Surrogate-model predictions

## rhombohedral LaAlO3, Ga atom occupying an Al site next to an In_La substitution
ML-estimated HSE06 results
remark: shallow levels aren't counted
+1/0 level below the conduction band minimum: 5.13 eV

## monoclinic HfO2 (P21/c), Hf_i-O_i complex
ML-estimated HSE06 results
remark: shallow levels aren't counted
distance of the -1/-2 level below the conduction band: 0.38 eV

## Hf0.5Zr0.5O2 in hafnia's polar orthorhombic form, with Hf and Zr in alternate (001) planes, B-on-Zr substitution with the Ta-on-Hf substitution as its nearest neighbour
ML-HSE06 results
remark: shallow levels aren't counted
transition level below conduction band (+2/+1): 4.95 eV

## 2H-WSe2, Lu_W-Zr_W pair
estimated HSE06 results
remark: shallow levels aren't counted
+1/0 level below the conduction band minimum: 1.38 eV